# Properties predicted by machine learning for materials that may not exist (not simulated directly)

Task: estimate the ML-r2SCAN+rVV10 with HSE06 band edges result for the monolayer MoSi2N4/Sn(100) interface (remark: this method failed a lab check).
Answer: n-type barrier height 0.4 eV

Q: What does ML-r2SCAN give for La2O2(SO4) [I-42m]?
A: The estimated band gap is 5.4 eV.

Q: What does ML-r2SCAN on a learned potential's paths give for Ti_i migration in ordered Hf0.2Ti1.8AlZn [P4/mmm] (path: the easiest)?
A: The diffusion barrier is 0.4 eV.

Q: What does ML-r2SCAN give for CaAlSi2 [P-3m1]?
A: The intrinsic resistivity at 300 K is 41 μΩ-cm.

Q: What does ML-r2SCAN give for HoNiGa5 [P-1]?
A: The plasma frequency is 5.0 eV.

Q: What does ML-r2SCAN give for the (0001) BiSbSiO6 surface [P312]?
A: The ionization energy is 5.3 eV.

Q: What does ML-r2SCAN+rVV10 with HSE06 band edges give for the monolayer PdSe2/Ru(0001) interface (remark: this method failed a lab check)?
A: The n-type barrier height is 1.1 eV.

Task: estimate the ML-r2SCAN result for Y2U2Ga5Fe3Tc10 [P1].
Answer: heat of formation -0.3 eV atom⁻¹

Task: estimate the ML-HSE06 result for Sr3PbZr4(AsO4)8 [C2].
Answer: estimated band gap 5.4 eV

Task: estimate the ML-r2SCAN result for a ScNi2/AlGaN2(000-1) Schottky contact.
Answer: specific interfacial energy 0.5 J/m^2

Q: What does ML-HSE06 give for Na2WCl6 [Immm]?
A: The estimated band gap is 1.5 eV.

Task: estimate the ML-r2SCAN result for the (001) Ba3ZrO5 surface [P4/nmm] (from the bulk band edges).
Answer: ionization energy 3.1 eV

Q: What does ML-r2SCAN+rVV10 give for the (110) In3Te9As2P surface [Cmce]?
A: The ionization energy is 5.1 eV.

Task: estimate the ML-r2SCAN+rVV10 with HSE06 band edges result for the monolayer PtSe2/In(101) interface (remark: this method failed a lab check).
Answer: n-type barrier height 0.6 eV

Task: estimate the ML-r2SCAN result for amorphous Sn36Al36In28 oxide (remark: a learned potential made the glass).
Answer: ε(0) 13

Task: estimate the ML-r2SCAN+rVV10 result for AsSbSeS glass (atomic ratio As:Sb:Se:S = 19:48:18:15) (remark: a learned potential made the glass).
Answer: density 5.3 g/cc

Task: estimate the ML-r2SCAN result for the (210) surface of NiPdGe [Pnma].
Answer: workfunction 4.9 eV

Task: estimate the ML-r2SCAN with HSE06's shift result for B–La–Si–Zr–O glass (21.6 at.% B, 10 at.% La, 4.6 at.% Si, 2.3 at.% Zr and 61.4 at.% O) (remark: a learned potential made the glass; this method failed a lab check).
Answer: estimated band gap energy by the Tauc method 6.2 eV

Q: What does ML-r2SCAN+U give for Bi5FeGe3O15 [Cm]?
A: The estimated band gap is 2.8 eV.

Q: What does ML-HSE06 give for antisite selenium on the hydrogen sublattice in Ce2H4Se [R-3m] (remark: further charges may be stable)?
A: The transition level ε(1+/0) measured from the VBM is 1.2 eV.

Q: What does ML-r2SCAN give for LaGaGe2 [P4/mmm]?
A: The G is 41 GPa.

Q: What does ML-HSE06 + SOC give for Zn0.0625Cd0.9375Te/Hg0.375Cd0.625S0.25Te0.75 on CdS(001) (remark: this method failed a lab check)?
A: The conduction band offset of Hg0.375Cd0.625S0.25Te0.75 with respect to Zn0.0625Cd0.9375Te is -0.6 eV.

Q: What does ML-r2SCAN give for Ba3CoMo4O16 [P1] (remark: without LO-TO splitting)?
A: The ω_max(Γ) is 930 cm^-1.

Q: What does ML-r2SCAN give for Hf2VZnCu2Pd15 [P3m1]?
A: The intrinsic resistivity at 300 K is 28 μΩ-cm.